Learned estimates of DFT results (not first-principles results):

compound & space group & system & method & remark & result \\
\hline
YbGa$_7$Mg$_{16}$P$_8$N$_{32}$ & Cm & - & ML-r2SCANh & - & E$_f$ -1.01 eV/atom \\
SrYGa3O7 & Cmm2 & - & ML-r2SCAN+rVV10 & - & modulus of rigidity 47.7 GPa \\
Nb$_2$CoSr$_3$O$_9$ & P2$_1$/c & one cobalt and one niobium atom with their lattice sites swapped, charge: 0 & ML-r2SCAN+U & - & antisite pair formation energy (nearby sites) 1.15 eV \\
Tm$_{0.8}$Sc$_{0.2}$O$_{1.5}$ gate dielectric on GaN & - & - & ML-r2SCAN with hybrid band edges & a learned potential made the glass; this method failed a lab check; 4f levels left out & CBO (barrier for electrons) 1.46 eV \\
Ag$_2$TbLiSeBrCl$_3$ & P$\bar{1}$ & - & ML-r2SCAN+rVV10 & - & E$_f$ -1.57 eV/atom \\
Al2Fe2Ge2C & C2/m & - & ML-r²SCAN & - & bulk modulus B$_0$ 113 GPa \\
junction between LaScO$_3$ and La$_{0.5}$Bi$_{0.5}$LuO$_3$, coherently strained to (001)-oriented LaScO$_3$ & - & - & an ML model of a dielectric-dependent hybrid+SOC & this method failed a lab check & ΔE$_v$ (first layer relative to the second layer) -0.95 eV \\
a-Si$_{27.7}$La$_7$Al$_{2.2}$O$_{51.1}$N$_{12}$ & - & - & ML-HSE & a learned potential made the glass & estimated energy gap including band tails 4.70 eV \\
Ca2PtSb & P21/m & (001) surface & ML-r²SCAN & - & E$_{surf}$ 0.61 J m⁻² \\
VCo in contact with Al$_2$O$_3$ & - & - & ML-r²SCAN & a learned potential made the glass & W$_{sep}$ (unrelaxed) 2.29 J m⁻² \\
Cs$_2$Ru(NO)I$_5$·2H$_2$O & P2$_1$/c & cesium vacancy diffusion, ion charge: 1, path: the easiest & ML-r2SCAN on a learned potential's paths & - & diffusion barrier 0.50 eV \\
LaS on AlGaN$_2$ (0001) & - & - & ML-r2SCAN with HSE06 band edges & this method failed a lab check & n-type Schottky barrier 0.59 eV \\
NbSi$_2$P$_4$ & P6$_3$/mmc & - & ML-r²SCAN & - & modulus of rigidity 27.0 GPa \\
Sr6La4Cu5Ir10 & Immm & - & ML-PBEsol+SOC & - & electrical resistivity at 300 K 65 uOhm cm \\
amorphous germanium-tellurium-selenium (31 at.% Ge, 26 at.% Te and 43 at.% Se) & - & - & ML-r2SCAN with HSE06's shift & a learned potential made the glass; this method failed a lab check & estimated Tauc optical gap 0.98 eV \\
(010) ZnSbBr surface & Cmcm & - & ML-r2SCAN+rVV10 & - & E$_{surf}$ 0.13 J m⁻² \\
Rh$_2$SiO$_5$ & P$\bar{1}$ & - & ML-HSE & - & estimated bandgap energy 2.57 eV \\
PtMn$_7$O$_{16}$ & Cmmm & - & ML-r2SCAN+U & - & modulus of rigidity 123 GPa \\
(211) Ir$_2$EuSi$_2$ surface & I4/mmm & - & ML-r²SCAN & - & work function 3.70 eV \\
Hg$_2$GeO$_4$ & Fddd & $\mathrm{C_{O}}$ & ML-r2SCAN+rVV10 with HSE06 band edges & further charges may be stable & (+1/0) thermodynamic transition level above the valence band edge 1.78 eV \\
SbIn$_3$P$_4$ & P$\bar{4}$3m & - & ML-r2SCAN+rVV10 & - & bulk modulus B$_0$ 63 GPa \\
K$_2$TeOF$_4$ & P$\bar{1}$ & - & ML-r²SCAN & - & m$_e$* 2.48 m_0 \\
NbRh on CdS (000$\bar{1}$) & - & - & ML-r²SCAN & - & interfacial energy 0.18 J m⁻² \\
Ir (100) deposited on Xe (100) & - & - & ML-r2SCAN+rVV10 & this method failed a lab check & work of separation per unit area 0.28 J m⁻² \\
Na$_2$PtO$_2$ (001)/Sb$_2$TeSe$_2$ (0001) heterojunction & - & - & ML-r2SCAN+rVV10 with HSE06 band edges & - & ΔE$_v$ (film relative to the substrate) 0.09 eV \\
Pt5SnSb & I4/mmm & (001) surface & an ML model of the study of adsorption in HSE06 (starting from r2SCAN+rVV10's structures) & - & HSE06 adsorption energy of CO -1.52 eV \\
Rh$_2$PtTe$_2$ & Ibam & - & ML-r²SCAN & - & estimated bandgap energy 0.00 eV \\
ordered Sr$_{0.25}$Ca$_{0.75}$O & Pm$\bar{3}$n & - & ML-r²SCAN & - & hole mass 1.21 m_0 \\
NaCuSi4SbO12 & P-1 & - & ML-r²SCAN & - & modulus of rigidity 44.7 GPa \\
A15 Mo & - & isolated Mn solute atom & ML-r²SCAN & - & heat of solution ΔH$_{sol}$ from the pure element 0.25 eV \\
ZnFeSrAs$_2$ & I$\bar{4}$m2 & - & ML-GGA-PBEsol & - & electrical resistivity at 300 K 102 uOhm cm \\
(110) PtPd$_2$Fe$_{11}$Ca$_2$Sr$_2$ surface & P2/c & - & ML-r²SCAN & - & work function 2.94 eV \\